Surrogate-model predictions for real and hypothetical materials (not first-principles results)

Task: estimate the ML-DFT-r2SCAN result for SrCa2LaGe4Ir4 (P4mm).
Answer: maximum Drude plasma frequency 3.30 eV

Q: What does ML-DFT-r2SCAN give for Sc2Ni9Sn (Cmmm)?
A: The maximum Drude plasma frequency is 3.52 eV.